Machine-learning estimates (not calculations)

When a Si₀.₆₈₇₅Ge₀.₂₁₈₇₅Sn₀.₀₉₃₇₅/Ge heterostructure (substrate: Ge(110)) is calculated with ML-HSE06 with spin–orbit coupling (remark: this method failed a lab check), the valence band discontinuity ΔEv (positive if higher in Si₀.₆₈₇₅Ge₀.₂₁₈₇₅Sn₀.₀₉₃₇₅) is -0.4 eV. When LaY₄Cu₅ (P4/mmm) is calculated with ML-r²SCAN, the bare plasma frequency ωpl is 4.5 eV. When Pb(111) on Sn-ended CaSnO3(010) (orthorhombic perovskite structure) is calculated with ML-r²SCAN+rVV10 with HSE06 band edges, the Schottky barrier height for electrons is 1.2 eV. We ran ML-r²SCAN on Sr₅InAl₂ (I4/mcm) and found that its K0 is 24 GPa. When Y₂Zn₁₂Cd₃Cu₆ (P2) is calculated with ML-r²SCAN, the estimated VBM–CBM gap is 0.0 eV. We ran ML-r²SCAN+rVV10 on amorphous niobium-gallium-antimony-tellurium (9 at.% Nb, 5 at.% Ga, 6 at.% Sb and 80 at.% Te) (remark: a learned potential made the glass) and found that its mass density (ρ) is 5.7 g/cm³. When the Zr_Si defect in Li₂ZrSi₂S₇ (P-1) is calculated with ML-DD-RSH-CAM (remark: further charges may be stable), the (+/0) defect level above the top of the valence band is 0.7 eV. When the interface between La₃Se₄ and ZnO (0001) is calculated with ML-r²SCAN with HSE06 band edges (remark: this method failed a lab check), the Schottky barrier height for electrons is -0.8 eV.